ML estimates for known or invented materials.

ML-r2SCAN run on Zr6BiGe2 (No. 189) finished: bulk modulus = 118 GPa